Within ML-DFT-HSE06, Ba4In6Te13 (Iba2) is found to have an optical permittivity ε_opt of 7.65. Within ML-DFT-r2SCAN, Ta₈Ag₇NaO₂₄ (R3, #146) is found to have an optical permittivity ε_opt of 5.62. Within ML-DFT-r2SCAN, Ni₃Cs₂Se₄ (Ibam, #72) is found to have an optical permittivity ε_opt of 7.07. Within ML-HSEsol, CsRbNaAs (P-3m1) is found to have an optical permittivity ε_opt of 6.06. Within ML-r2SCANh, Na2Mo2O7 (C2) is found to have an optical permittivity ε_opt of 3.11. C2HO2Cl3 (P21/c) was studied in ML-DFT-r2SCAN, where its optical permittivity ε_opt equals 2.54. Ca4P2O (I4/mmm) was studied in ML-DFT-HSE06, where its optical permittivity ε_opt equals 6.28. Tm₄Na₄Se₇S (P2₁/c, #14) was studied in ML-DFT-HSE06, where its optical permittivity ε_opt equals 5.32. Within ML-DFT-r2SCAN, V₂Cd₄O₉ (P2₁, #4) is found to have an optical permittivity ε_opt of 4.34. Within ML-r2SCAN and PBEsol, SnIn₂ZnO₆ (R3, #146) is found to have an optical permittivity ε_opt of 4.89. BaSrCa4O6 (R32) was studied in ML-DFT-r2SCAN, where its optical permittivity ε_opt equals 3.66. Within ML-DFT-HSE06, GaSrSbO (P6₃mc, #186) is found to have an optical permittivity ε_opt of 7.66. Within ML-DFT-r2SCAN, Ag₃CsFr₂Br₈Cl₄ (P1̄, #2) is found to have an ε_elec from r2SCAN of 5.02. Within ML-r2SCAN+rVV10 and HSE06, Cs3NiO2 (P42/mnm) is found to have an optical permittivity ε_opt of 3.53. Within ML-DFT-HSE06, Sr2BiCoO6 (I4/m) is found to have an optical permittivity ε_opt of 5.41. Within ML-DFT-r2SCAN, Sc6TeO12 (R-3) is found to have an ε_elec from r2SCAN of 4.30. Within ML-DFT-HSE06, Ta₂MgO₅ (Cmcm, #63) is found to have an optical permittivity ε_opt of 5.22. CuBeYO3 (R3m) was studied in ML-DFT-r2SCAN, where its ε_elec from r2SCAN equals 4.31. Within ML-DFT-HSE06, Sc₂Se₃O₁₂ (R3̄, #148) is found to have an optical permittivity ε_opt of 2.67. Within ML-DFT-r2SCAN, AsAlPoCl₄ (I4̄, #82) is found to have an ε_elec from r2SCAN of 3.86. Within ML-DFT-HSE06, Ag₆GePb₂F₁₈ (P1̄, #2) is found to have an optical permittivity ε_opt of 2.96. CaTiP₂O₈ (C2/m, #12) was studied in ML-r2SCAN+U and HSE06, where its optical permittivity ε_opt equals 3.21. Within ML-HSE06, on the structure from r2SCAN, PaNaK₂O₄ (R3m, #160) is found to have a high-frequency dielectric constant (HSE06) of 3.02. Within ML-DFT-r2SCAN, TaBiO4 (Pna21) is found to have an ε_elec from r2SCAN of 5.51.